At the ML-r2SCAN+rVV10 level, amorphous S₀.₄₁As₀.₃₈Ga₀.₁₆Sr₀.₀₅ (remark: a learned potential made the glass) shows a mass per unit volume of 3.8 g/cm³.